Estimated by a model fitted to DFT

1. h-boron nitride, aluminum–iron complex (Al_B–Fe_i): ML-estimated DFT-HSE06 binding energy (positive if they attract) (Al_B(0) + Fe_i(+1) → Al_B–Fe_i(+1)) 0.55 eV
2. InGaZnO4 (IGZO) (P2/m), bromine–vacancy complex (Br_O–V_Zn), an ordered alloy: ML-predicted DFT-HSE06 binding energy (positive if they attract) (Fermi level at the conduction band's bottom) 1.94 eV
3. β-gallium(III) oxide (C2/m), fluorine–rhenium complex (F_O–Re_Ga): ML-estimated DFT-HSE06 binding energy (positive if they attract) (F_O(+1) + Re_Ga(+1) → F_O–Re_Ga(+2)) -0.53 eV
4. α-aluminum oxide, iron–beryllium complex (Fe_Al–Be_i): ML-estimated DFT-HSE06 binding energy (positive if they attract) (between neutral defects) 3.21 eV
5. CuAu-I ordered InGaAs2 (P-4m2), C on As's site next to Ca on In's site, an ordered alloy: ML-estimated DFT-HSE06 binding energy (positive if they attract) (C_As(-1) + Ca_In(-1) → C_As–Ca_In(-2)) -0.17 eV
6. wurtzite gallium(III) nitride (P6_3mc), strontium–copper complex (Sr_Ga–Cu_i): ML-predicted DFT-HSE06 binding energy (positive if they attract) (between neutral defects) 3.41 eV
7. diamond (carbon), arsenic–fluorine complex (As_C–F_i): ML-predicted DFT-HSE06 binding energy (positive if they attract) (Fermi level at the conduction band's bottom) 0.68 eV
8. MgO (Fm-3m), Na on Mg's site next to Se on O's site: ML-estimated DFT-HSE06 binding energy (positive if they attract) (Na_Mg(0) + Se_O(+2) → Na_Mg–Se_O(+2)) 1.8 eV
9. β-Si3N4 (P63/m), Ag on Si's site next to P on Si's site: ML-DFT-HSE06 binding energy (positive if they attract) (between neutral defects) 4.87 eV
10. wurtzite aluminum nitride (P6_3mc), carbon–nickel complex (C_N–Ni_i): ML-predicted DFT-HSE06 binding energy (positive if they attract) (C_N(0) + Ni_i(+2) → C_N–Ni_i(+2)) 1.03 eV
11. 4H-SiC (P63mc), Bi on C's site next to interstitial vanadium (V, which isn't a vacancy): ML-DFT-HSE06 binding energy (positive if they attract) (between neutral defects) 1.35 eV
12. zinc-blende ZnSe (F-43m), P on Se's site next to a vacancy of Se: estimated DFT-HSE06 binding energy (positive if they attract) (P_Se(-1) + v_Se(0) → P_Se–v_Se(-1)) 0.23 eV
13. monoclinic hafnia (P2_1/c), beryllium–copper complex (Be_i–Cu_i): ML-estimated DFT-HSE06 binding energy (positive if they attract) (Be_i(0) + Cu_i(-1) → Be_i–Cu_i(-1)) 0.65 eV
14. diamond cubic Si (Fd-3m), Be on Si's site next to interstitial Cr: ML-estimated DFT-HSE06 binding energy (positive if they attract) (Be_Si(-2) + Cr_i(+1) + h⁺ → Be_Si–Cr_i(0)) 1.59 eV
15. zincblende indium(III) phosphide, arsenic–cadmium complex (As_In–Cd_In): ML-predicted DFT-HSE06 binding energy (positive if they attract) (between neutral defects) 1.28 eV
16. bixbyite In2O3 (Ia-3), Na on In's site next to interstitial Ni: estimated DFT-HSE06 binding energy (positive if they attract) (Na_In(-1) + Ni_i(+2) → Na_In–Ni_i(+1)) 2.01 eV